Estimates, from a fitted model

For P-1 SnI4O11.96S0.04: ML-estimated modulus of compression ≈ 37 gigapascals
For iridium trioxide (Pm$\bar{3}$m, cubic): ML-estimated modulus of compression ≈ 180 gigapascals
For NbMo$_{2}$: ML-estimated modulus of compression ≈ 260 gigapascals
For GeNiYb: ML-estimated modulus of compression ≈ 90 gigapascals
For Mg$_{2}$SiS$_{4}$: ML-estimated modulus of compression ≈ 68 gigapascals
For SrFe$_{4}$In$_{12}$: ML-estimated modulus of compression ≈ 80 gigapascals
For Li$_{13}$Zn$_{4}$: ML-estimated modulus of compression ≈ 23 gigapascals
For P-62m Rb2Se2: ML-estimated modulus of compression ≈ 17 gigapascals
For Hf$_{3}$Sn (Pm$\bar{3}$n, cubic): ML-estimated modulus of compression ≈ 120 gigapascals
For TiBaF: ML-estimated modulus of compression ≈ 43 gigapascals
For CuAl10O16: ML-estimated modulus of compression ≈ 260 gigapascals